Neural-network predictions.

Nb(110) on top of KNdS2(10-14) / ML-r2SCAN+rVV10 with HSE06 band edges (remark: this method failed a lab check; 4f levels left out) / electron Schottky barrier: 0.30 eV
monoclinic Zn3TeS2 [Cc, monoclinic], Ni replacing Zn (NiZn) / an ML model of the study of a defect (r2SCAN, against HSE06's band edges) (remark: further charges may be stable) / mid-gap defect formation energy in the most favourable chemical-potential limit: 0.50 eV